Surrogate-model predictions

| Compound | Space group | Case | Functional | Remark | Result |
|---|---|---|---|---|---|
| zincblende aluminium arsenide | #216 | nearest-neighbor N$_{\mathrm{i}}$–Li$_{\mathrm{Al}}$ pair | estimated DFT-HSE06 | - | binding energy (positive if they attract) (Li_Al(0) + N_i(+1) → Li_Al–N_i(+1)) 1.14 eV |
| wurtzite AlN | P63mc | interstitial N next to interstitial Na | ML-estimated DFT-HSE06 | shallow levels aren't counted | transition level above valence band (+2/+1) 1.29 eV |
| germanium-I | - | nearest-neighbor Sb$_{\mathrm{Ge}}$–Mg$_{\mathrm{Ge}}$ pair | ML-DFT-HSE06 | - | binding energy (positive if they attract) (Mg_Ge(-2) + Sb_Ge(+1) → Mg_Ge–Sb_Ge(-1)) 0.81 eV |
| zincblende boron monoarsenide | - | vacancy-assisted diffusion of substitutional Re on B sites, 1- charge state | ML-estimated DFT-r2SCAN | - | migration barrier 3.51 eV |
| HfZrO4 | Pc | In on Hf's site next to interstitial O, an ordered alloy | estimated DFT-HSE06 | - | binding energy (positive if they attract) (In_Hf(-1) + O_i(-2) + 2 e⁻ → In_Hf–O_i(-5)) -0.02 eV |
| hafnium dioxide (HfO$_2$) | #29 | nearest-neighbor O$_{\mathrm{i}}$–Fe$_{\mathrm{Hf}}$ pair | ML-predicted DFT-HSE06 | shallow levels aren't counted | transition level below conduction band (-1/-3) 3.55 eV |
| zircon-type ZrSiO$_4$ | - | Hf$_{\mathrm{i}}$ diffusion, 2+ charge state | estimated DFT-HSE06 | - | migration barrier 0.57 eV |
| ceria (cerium(IV) oxide) | #225 | nearest-neighbor Na$_{\mathrm{Ce}}$–F$_{\mathrm{O}}$ pair | estimated DFT-HSE06 | shallow levels aren't counted | transition level above valence band (0/-2) 1.23 eV |